Properties predicted by machine learning for known or invented materials (not calculations)

formula; symmetry; method; estimated band gap [eV]
V₂Pd₈Ag; C2/m; ML-DFT-r2SCAN; 0.00